According to ML-r2SCAN, amorphous Mg$_{56}$Ni$_{44}$ (at.%, 2.376 g/cc) (remark: a learned potential made the glass) has a DC dielectric constant of 14.4. At the ML-r2SCAN level, a (101)-oriented surface of orthorhombic SrBaSi [Pnma] (from the bulk band edges) shows an IP of 2.38 eV. At the ML-r2SCAN+rVV10 level, trigonal CaSr$_{2}$Se$_{3}$ [P-3m1] (remark: without LO-TO splitting) shows a highest Γ-point phonon frequency of 230 1/cm. At the ML-HSE06 with spin–orbit coupling level, a ZnSe$_{0.875}$Te$_{0.125}$/AlAs heterostructure on GaP(001) (remark: this method failed a lab check) shows a barrier height for electrons going from ZnSe$_{0.875}$Te$_{0.125}$ to AlAs of -0.26 eV. According to ML-r2SCAN, a PbSn/a-Al$_{2}$O$_{3}$ gate stack (remark: a learned potential made the glass; this method failed a lab check) has an effective gate work function φ$_{m}$,eff of 4.20 eV. At the ML-r2SCAN level, a (001)-oriented surface of tetragonal MnCuTlSe$_{2}$ [I-4m2] shows an IP of 3.84 eV. At the ML-r2SCAN+U level, CaCeI4 [C2/c] shows a formation energy of -1.73 eV per atom. At the ML-r2SCAN+U level, triclinic Fe$_{4}$CaF$_{13}$ [P-1] shows an effective mass of a hole (m*$_{h}$) of 30.4 m_0. At the ML-r2SCAN+rVV10 level, amorphous Al$_{2}$O$_{3}$–ZrO$_{2}$–HfO$_{2}$ (47.1 mol% Al$_{2}$O$_{3}$, 42.6 mol% ZrO$_{2}$, 10.3 mol% HfO$_{2}$) (remark: a learned potential made the glass) shows a volumetric mass density of 4.52 g/cm^3. At the ML-r2SCAN level, Ba3Mg6Nb16Ni8Ge3 [R-3m] shows a ħω_p of 1.84 eV. At the ML-r2SCAN, from the Fermi surface level, cubic In$_{2}$Ni [Fm-3m] shows a ⟨ω$_{p}$⟩ of 7.62 eV. According to ML-r2SCAN+rVV10, monoclinic UAu$_{2}$Tl$_{2}$Te$_{4}$ [C2/m] has a formation energy of -0.48 eV per atom. At the ML-HSE06 with spin–orbit coupling level, a Ge/Si$_{0.53125}$Ge$_{0.46875}$ heterostructure on Si$_{0.5}$Ge$_{0.5}$(001) (remark: this method failed a lab check) shows a barrier height for electrons going from Ge to Si$_{0.53125}$Ge$_{0.46875}$ of -0.27 eV. At the ML-r2SCAN with HSE06 band edges level, ErAu on InAs (001) (remark: this method failed a lab check; 4f levels left out) shows an electron Schottky barrier of -0.66 eV. At the ML-r2SCAN level, amorphous SiO2/HfO2 with an oxide layer of 75% Zr and 25% Sm (remark: a learned potential made the glass; this method failed a lab check; the HfO2 is largely crystalline) shows a V$_{th}$ shift of -0.192 V. According to ML-HSE06, a (001)-oriented surface of orthorhombic MoCoTeO$_{6}$ [P2$_{1}$2$_{1}$2] (from the bulk band edges) has an IP of 8.21 eV.